Output of a DFT surrogate for materials that may not exist

Task: estimate the ML-DFT-r2SCAN result for orthorhombic La6Y4Al5Cu10 [No. 25].
Answer: localised surface plasmon Q factor (−ε1/ε2) for 633 nm light 0.30